Rough figures, taken from calculations and perturbed at random

{"formula": "baddeleyite-type HfO2", "case": "interstitial H paired with interstitial H", "xc": "approximate HSE06", "E_bind (energy released on pairing) for neutral defects [eV]": 4.03}
{"formula": "θ-Al2O3", "case": "F-on-O substitution paired with an O vacancy", "xc": "approximate HSE06", "E_bind (energy released on pairing) for neutral defects [eV]": 1.18}
{"formula": "4H-SiC", "sg": "P63mc, hexagonal", "case": "C vacancy paired with a Si vacancy", "xc": "approximate HSE06", "remark": "v_Si can rearrange into a lower defect", "E_bind (energy released on pairing) for Fermi energy at mid-gap [eV]": 3.51}
{"formula": "alpha-GaN", "case": "C-on-Ga substitution paired with a Li-on-Ga substitution", "xc": "approximate HSE06", "remark": "the host may rearrange around C_Ga–Li_Ga(+2)", "(+2/+1) thermodynamic transition level above the valence band edge [eV]": 0.26}
{"formula": "diamond-cubic C", "case": "Ga_i migration, 1+ charge state", "xc": "approximate HSE06", "migration barrier height along [0 1 1] [eV]": 3.43}
{"formula": "alpha-quartz SiO2", "sg": "P3221", "case": "Zr on Si's site next to interstitial H", "xc": "approximate HSE06", "E_bind (energy released on pairing) for Zr_Si⁰ + H_i⁻¹ → (Zr_Si–H_i)⁻¹ [eV]": 0.82}
{"formula": "ordered Hf0.5Zr0.5O2", "sg": "Pc, monoclinic", "case": "F-on-O substitution paired with a Ti-on-Hf substitution, atomically ordered alloy", "xc": "approximate HSE06", "E_bind (energy released on pairing) for F_O⁺¹ + Ti_Hf⁰ → (F_O–Ti_Hf)⁺¹ [eV]": 0.31}